Estimates, from a fitted model

# ML-estimated melting point [K]; ML-estimated incompressibility [gigapascals]; ML-estimated Debye temperature θ_D [kelvins]
La-Cr compound LaCr₂ = 1282, 68, 213
CsCd2 = 556, 15, 107
IrCu₂PSe₄ = 1013, 74, 236
Cl₂I = 329, 9, 124
rubidium zinc bromide Rb₃ZnBr₅ = 785, 12, 132
rubidium praseodymium chloride Rb₂PrCl₅ = 957, 19, 179
K2HfBiI3F12 = 714, 24, 172
Na-Pd compound Na₇Pd₂ = 578, 17, 182
GeSnO₃ = 1145, 28, 323
InBr2 = 545, 13, 113
Ga₄SeBr₄ = 676, 19, 167
Ba₂Mg(ScO₃)₂ = 2022, 120, 433
SrB7 = 2653, 170, 841
Y₂Si₂Te₇ (C2/m) = 1209, 26, 171
TiSe3 = 1248, 45, 233
Na4GaH7 = 614, 21, 394
GdOI = 1767, 38, 199
rhenium antimonide Re₃Sb₇ = 1542, 130, 288
Ag3NdS3 = 1280, 60, 207
FeSeF₇ = 469, 17, 232
Cs-Ba compound CsBa₂ = 683, 5.2, 75.5
EuBa₃I₅Br₃ = 984, 24, 136
La-Rh compound La₃Rh = 1026, 39, 139
K₃Sb₂I₉ (P3̄m1) = 771, 13, 119
Co₀.₀₁Cu₀.₉₉As₂O₆ = 1204, 120, 497
Ho-V-In compound Ho₂₆V₈In₉ = 1416, 62, 225
La-Ni-Bi compound La₆NiBi₂ = 1329, 42, 158
Sr₂GeSe₃F₂ = 1223, 44, 249
Cu-Zn compound CuZn₂ = 900, 100, 366
KBSe2 = 741, 15, 163
HClO = 193, 8, 192
TaCl₃O (Pna2₁) = 621, 19, 180